Estimated by a model fitted to DFT

formula; space group; system; functional; remark; result
wurtzite GaN; P63mc; La on Ga's site next to a vacancy of N; ML-estimated HSE06; shallow levels aren't counted; +1/0 level relative to the VBM 2.77 eV
monoclinic ZrO2; -; Zn atom occupying a Zr site beside Si substituting for Zr; ML-HSE06; shallow levels aren't counted; ε(-2/-3) − E_V 5.13 eV
monoclinic HfO2; P21/c; Li in place of one Hf atom next to an extra, interstitial Co atom; estimated HSE06; -; complex binding energy, Li_Hf(-3) + Co_i(0) → Li_Hf–Co_i(-3) 1.02 eV
α-Al2O3; -; Be_Al-Ca_Al complex; ML-predicted HSE06; shallow levels aren't counted; transition level above valence band (0/-1) 1.47 eV
zinc-blende BAs; -; vacancy of B next to interstitial F; ML-estimated HSE06; shallow levels aren't counted; +1/0 thermodynamic level (from VBM) 0.2 eV
α-quartz SiO2; -; Cu on Si's site next to Zr on Si's site; estimated HSE06; -; reaction energy gain for Cu_Si(-3) + Zr_Si(0) → Cu_Si–Zr_Si(-3) 0.4 eV
h-BN; P63/mmc; complex of the Nb-on-B substitution and the N vacancy at nearest-neighbour separation; ML-HSE06; -; binding energy with pair and constituents neutral 4.31 eV
beta-Ga2O3; -; complex of substitutional Li on the Ga sublattice and an extra, interstitial Ga atom; ML-estimated HSE06; shallow levels aren't counted; ε(+3/+2) − E_V 0.27 eV
diamond cubic Si; -; single Ni interstitial and substitutional Au on the Si site side by side; estimated HSE06; -; energy released by the reaction Au_Si(0) + Ni_i(0) → Au_Si–Ni_i(0) 0.64 eV
3C-SiC; F-43m; Ag on C's site next to S on Si's site; estimated HSE06; -; pair binding energy for a Fermi level at mid-gap 2.81 eV
bixbyite In2O3; -; F_O-In_O pair; ML-estimated HSE06; shallow levels aren't counted; transition level below conduction band (+1/0) 0.73 eV
AlN; P63mc; Li on Al moving with a neighbouring V_Al, q = -5, wurtzite; ML-HSE06; -; migration barrier 2.2 eV
HfZrO4; Pc; sulfur atom occupying an oxygen site beside barium in place of one hafnium atom, an ordered alloy; ML-predicted HSE06; shallow levels aren't counted; ε(0/-2) measured down from the conduction band edge 2.94 eV
zinc-blende ZnSe; -; As on Se's site next to Si on Zn's site; ML-predicted HSE06; shallow levels aren't counted; +1/-1 thermodynamic level below the CBM 0.01 eV
α-quartz GeO2; P3121; Si on the Ge sublattice directly beside a single Cl interstitial; ML-predicted HSE06; shallow levels aren't counted; depth of the +1/0 level below the CBM 2.06 eV
bulk 2H-WSe2; -; diffusing H interstitials with charge -1; estimated r2SCAN; -; migration energy 0.87 eV